Estimates for ideal, clean interfaces

SrCN2 (01-12) with a HfC (100) overlayer | ML-predicted r²SCAN+rVV10 (remark: this method failed a lab check: work of separation) | ideal work of separation (W_sep) 0.82 J/m²
YP (100) with a HfSiS (001) overlayer | ML-predicted r²SCAN+rVV10 | ideal work of separation (W_sep) 0.51 J/m²
Pm-3m YB6(111) on P-6m2 MoC(10-10) | ML-predicted r²SCAN+rVV10 | ideal work of separation (W_sep) 3.76 J/m²
Mg3Sb2 (0001) with a TiIr3 (111) overlayer | ML-predicted r²SCAN+rVV10 (remark: this method failed a lab check: work of separation) | ideal work of separation (W_sep) 2.23 J/m²
Tl (10-11) with a Nb (110) overlayer | ML-predicted r²SCAN+rVV10 | ideal work of separation (W_sep) 2.04 J/m²
Ba4Sb2O (001) with a LaS (100) overlayer | ML-predicted r²SCAN+rVV10 (remark: this method failed a lab check: work of separation) | ideal work of separation (W_sep) 0.53 J/m²
Pm-3m Ti3InN(100) on Fddd RuGa2(111) | ML-predicted r²SCAN+rVV10 (remark: this method failed a lab check: work of separation) | ideal work of separation (W_sep) 2.65 J/m²
Pnma Ni2Ge(001) on F-43m InAs(110) | ML-predicted r²SCAN+rVV10 (remark: this method failed a lab check: work of separation) | ideal work of separation (W_sep) 2.13 J/m²
BaMg2P2 (0001) with a SrMg2Bi2 (0001) overlayer | ML-predicted r²SCAN+rVV10 | ideal work of separation (W_sep) 0.81 J/m²
Fm-3m Na2S(111) on R-3m RbSmO2(10-14) | ML-predicted r²SCAN+rVV10 | ideal work of separation (W_sep) 0.5 J/m²
P6422 TaSi2(0001) on R-3m As(0001) | ML-predicted r²SCAN+rVV10 | ideal work of separation (W_sep) 1.3 J/m²
VIr3 (100) with a HoTl (111) overlayer | ML-predicted r²SCAN+rVV10 | ideal work of separation (W_sep) 3.97 J/m²
Pm-3m YAg(100) on P4/mbm YB4(001) | ML-predicted r²SCAN+rVV10 | ideal work of separation (W_sep) 5.78 J/m²
LaCuOS (001) with a Pt (100) overlayer | ML-predicted r²SCAN+rVV10 (remark: this method failed a lab check: work of separation) | ideal work of separation (W_sep) 2.67 J/m²
hexagonal Si3N4 (10-10) with a BiOI (001) overlayer | ML-predicted r²SCAN+rVV10 | ideal work of separation (W_sep) 0.44 J/m²
CoSi2 (110) with a SrRuO3 (100) overlayer | ML-predicted r²SCAN+rVV10 | ideal work of separation (W_sep) 3.04 J/m²
Sr2NBr (10-14) with a CoPt (100) overlayer | ML-predicted r²SCAN+rVV10 (remark: this method failed a lab check: work of separation) | ideal work of separation (W_sep) 1.55 J/m²
TiB (001) with an ErAs (100) overlayer | ML-predicted r²SCAN+rVV10 | ideal work of separation (W_sep) 2.12 J/m²
CsBr (110) with a HgIn (10-14) overlayer | ML-predicted r²SCAN+rVV10 (remark: this method failed a lab check: work of separation) | ideal work of separation (W_sep) 0.34 J/m²
Mg (10-11) with a NbTe2 (20-1) overlayer | ML-predicted r²SCAN+rVV10 | ideal work of separation (W_sep) 0.98 J/m²
CoSi2 (111) with a Rh (111) overlayer | ML-predicted r²SCAN+rVV10 | ideal work of separation (W_sep) 4.54 J/m²
Ba2PbO4 (001) with a Ca3SnO (100) overlayer | ML-predicted r²SCAN+rVV10 | ideal work of separation (W_sep) 1.23 J/m²
CaGeN2 (001) with a BaTe3 (001) overlayer | ML-predicted r²SCAN+rVV10 | ideal work of separation (W_sep) 1.1 J/m²
ZnSiN2 (010) with an YAg (100) overlayer | ML-predicted r²SCAN+rVV10 (remark: this method failed a lab check: work of separation) | ideal work of separation (W_sep) 3.32 J/m²
Ba2ZnN2 (101) with a hexagonal NbN (10-11) overlayer | ML-predicted r²SCAN+rVV10 (remark: this method failed a lab check: work of separation) | ideal work of separation (W_sep) 2.06 J/m²
P63/mmc Ti2GaN(0001) on P4/nmm ZrS(001) | ML-predicted r²SCAN+rVV10 | ideal work of separation (W_sep) 2.96 J/m²
Pm-3m AuZn(110) on Im-3m Na(110) | ML-predicted r²SCAN+rVV10 | ideal work of separation (W_sep) 1.37 J/m²
P63/mmc Cr2AlC(10-10) on Fm-3m CaSe(100) | ML-predicted r²SCAN+rVV10 (remark: this method failed a lab check: work of separation) | ideal work of separation (W_sep) 0.48 J/m²
WC (10-10) with a FeRh (110) overlayer | ML-predicted r²SCAN+rVV10 | ideal work of separation (W_sep) 4.2 J/m²
ZnSnP2 (110) with a ThRh3 (110) overlayer | ML-predicted r²SCAN+rVV10 (remark: this method failed a lab check: work of separation) | ideal work of separation (W_sep) 3.89 J/m²
PtAs2 (100) with an IrGe4 (10-11) overlayer | ML-predicted r²SCAN+rVV10 (remark: this method failed a lab check: work of separation) | ideal work of separation (W_sep) 1.68 J/m²
AlTi4N3 (0001) with a Ru (10-10) overlayer | ML-predicted r²SCAN+rVV10 | ideal work of separation (W_sep) 6.18 J/m²